Q: What does ML-r²SCAN give for monoclinic O9 Sb1 Se3 (No. 9)?
A: The reflectance below the gap is 0.098.

Q: What does ML-r2SCAN+U+rVV10 give for orthorhombic Br1 O1 P1 (No. 59) (at 300 K)?
A: The median lifetime (heat carriers) is 3.14 ps.

Q: What does ML-r2SCAN+rVV10 shifted to the HSE06 gap give for hexagonal H2 I4 Sc1 Y1 (No. 187)?
A: The refractive index at long wavelengths is 2.38.

Task: estimate the ML-r2SCAN and PBEsol+U result for monoclinic Co1 Ge4 Na2 S10 Sn2 (No. 8).
Answer: largest clamped film e31f 0.54 C/m²